Crystal, Method, Remark, Ideal work of separation [J/m²]
hexagonal MoS2(0001)/rhombohedral BiFeO3(11-20) interface, ML-r2SCAN+rVV10, this method failed a lab check, 0.4
cubic YZn(110)/cubic CdTe(111)B interface, ML-r2SCAN+rVV10, this method failed a lab check, 1.7
hexagonal Tm(10-10)/cubic TiN(100) interface, ML-r2SCAN+rVV10, this method failed a lab check, 2.3
"tetragonal TiGa3(112)/fcc Au(111) interface, coincidence cell 2", ML-r2SCAN+rVV10, this method failed a lab check, 2.5
Pm-3m PrHg(111) on P-3m1 HfSe2(0001), ML-r2SCAN+rVV10, this method failed a lab check, 1.4
cubic HfN(100)/orthorhombic TiSi(110) interface, ML-r2SCAN+rVV10, this method failed a lab check, 2.3
defect chalcopyrite ZnIn2Se4(100)/tetragonal CuGaS2(103) interface, ML-r2SCAN+rVV10, this method failed a lab check, 1.0
fcc Al(100)/cubic CoSi(110) interface, ML-r2SCAN+rVV10, this method failed a lab check, 2.6
cubic ZnSe(110)/half-Heusler VFeSb(110) interface, ML-r2SCAN+rVV10, this method failed a lab check, 1.8
cubic RbF(100)/cubic AlAs(110) interface, ML-r2SCAN+rVV10, this method failed a lab check, 0.3
kesterite Cu2ZnSnS4(001)/tetragonal BaO2(110) interface, ML-r2SCAN+rVV10, this method failed a lab check, 0.8
hexagonal Li3P(0001)/cubic Tm2O3(110) interface, ML-r2SCAN+rVV10, this method failed a lab check, 1.3
rock-salt GdSb(100)/orthorhombic MoO3(100) interface, ML-r2SCAN+rVV10, this method failed a lab check, 1.1
"tetragonal CuAu(101)/rhombohedral TlSbTe2(10-14) interface, coincidence cell 3", ML-r2SCAN+rVV10, this method failed a lab check, 1.2
R-3m Ti5Al2C3(0001) on F-43m AlAs(110), ML-r2SCAN+rVV10, this method failed a lab check, 2.9
cubic LuMg(110)/tetragonal CoSn2(101) interface, ML-r2SCAN+rVV10, this method failed a lab check, 2.3